Rough figures, taken from calculations and perturbed at random.

The entry for the La0.5Y0.5Al0.5Sc0.5O3–Ba0.5Ca0.5Sn0.25Ge0.75O3 heterointerface on La0.5Y0.5Al0.5Sc0.5O3(001) (remark: this method failed a lab check: barrier for electrons) records the approximate dielectric-dependent hybrid with spin–orbit coupling barrier height for electrons going from La0.5Y0.5Al0.5Sc0.5O3 to Ba0.5Ca0.5Sn0.25Ge0.75O3 as -4.0 eV.
In this work, the E_m (3D, upper bound) for H_i migration in tetragonal tin monoxide (P4/nmm, tetragonal, singly positive) at the approximate DFT-r2SCAN level is 1.3 eV.
Property: barrier height for holes going from In0.1875Al0.25Ga0.5625As to Al0.375Ga0.625As0.625P0.375; system: the In0.1875Al0.25Ga0.5625As–Al0.375Ga0.625As0.625P0.375 heterointerface on GaAs(001); approximate HSE06 with spin–orbit coupling value: 0.37 eV.
The E_b (neutral pair from neutral constituents, energy released on pairing) that approximate DFT-HSE06 assigns to the (N_O–N_O) defect complex in anatase (titanium dioxide) (remark: a level of N_O–N_O may be missing) is about 1.58 eV.
The approximate HSE06 with spin–orbit coupling barrier height for electrons going from GaAs to Al0.375Ga0.625As for the gallium arsenide–Al0.375Ga0.625As heterointerface on GaP0.625Sb0.375(001) is about 0.5 eV.
Modelling migration of the In_Hf–Va_Hf pair in monoclinic hafnia (P21/c, monoclinic, net charge -5) (remark: The guest and the vacancy have formal charges of one sign, so they may repel, and be kept together only by the definition) with approximate DFT-r2SCAN, one finds that the diffusion barrier in the (1 0 0) plane (upper limit) is about 3.41 eV.
Density functional theory with approximate r2SCAN (VASP, relaxed, k points: 6) puts the change in electron barrier height (ΔΦ_B,n) for Si0.5Ge0.5 contacted by amorphous Ti0.50(Si,Ge)0.50 (sample 4) with Ga in place of Ge at site 3 of plane 5 (neighboring atoms: 1 Ge, 3 Si) at about 0.67 eV.
System: Ga-doped a-Ti0.50(Si,Ge)0.50/Si0.5Ge0.5 contact sample 11 (dopant on Si site 1, plane 1, coordination: 2 Ge + 2 Si); functional: approximate HSE06 with spin–orbit coupling; segregation energy with respect to a bulk site: -0.68 eV.
Our approximate DFT-r2SCAN estimate of the interface segregation energy with respect to a bulk-like site in Si0.25Ge0.75 for H_i at the Ge/Si0.25Ge0.75(001) heterointerface (sheet concentration of 1.59×10¹⁴ atoms/cm²) (remark: the alloy is an ordered stand-in) is 0.10 eV.
Going by approximate r2SCAN+rVV10, the work of separation for Pm-3m SmRh(111) on Fm-3m Li2Se(111) (remark: this method failed a lab check: work of separation) should be about 1.08 J/m².
